{"formula": "Bi2O2Te", "sg": "I4/mmm", "case": "O migration by the vacancy mechanism, charge: -2, path: the easiest", "xc": "ML-r2SCAN on a learned potential's paths", "activation energy for migration [eV]": 0.45}
{"formula": "YFe₆As₄", "sg": "P-6m2", "case": "(11-20) facet", "xc": "ML-r²SCAN", "E_vac − E_F [eV]": 4.08}